# Properties predicted by machine learning for real and hypothetical materials (not first-principles results)

With ML-r2SCAN+rVV10 with HSE06 band edges, we obtain for cubic Li (100) deposited on tetragonal ZnIn$_2$Se$_4$ (100) (remark: this method failed a lab check) an electron Schottky barrier of 0.0 eV. Calculations on hexagonal TiSe (10$\bar{1}$0) deposited on orthorhombic ZrO$_2$ (110) with ML-r2SCAN+rVV10 with HSE06 band edges (remark: this method failed a lab check) yield an electron Schottky barrier of 1.2 eV. Calculations on cubic NdHg (100) deposited on orthorhombic Bi$_2$Al$_4$O$_9$ (010) with ML-r2SCAN+rVV10 with HSE06 band edges (remark: this method failed a lab check; 4f levels left out) yield an electron Schottky barrier of 0.3 eV. With ML-r2SCAN+rVV10 with HSE06 band edges, we obtain for Imm2 Cu2GeTe3(010) on P21/c HfO2(10-1) (remark: this method failed a lab check) an electron Schottky barrier of 2.4 eV. With ML-r2SCAN+rVV10 with HSE06 band edges, we obtain for trigonal PtSe$_2$ (0001) deposited on tetragonal SrS$_2$ (100) (remark: this method failed a lab check) an electron Schottky barrier of 2.0 eV. Calculations on tetragonal MnPt (001) deposited on orthorhombic Zn$_2$SnO$_4$ (101) [spinel (111)] with ML-r2SCAN+rVV10 with HSE06 band edges (remark: this method failed a lab check) yield an electron Schottky barrier of -0.3 eV. With ML-r2SCAN+rVV10 with HSE06 band edges, we obtain for orthorhombic Nb$_3$B$_4$ (001) deposited on orthorhombic NdScO$_3$ (101) (remark: this method failed a lab check; 4f levels left out) an electron Schottky barrier of 2.0 eV. Calculations on tetragonal CrO$_2$ (100) deposited on cubic AlP (110) with ML-r2SCAN+rVV10 with HSE06 band edges (remark: this method failed a lab check) yield an electron Schottky barrier of 1.4 eV.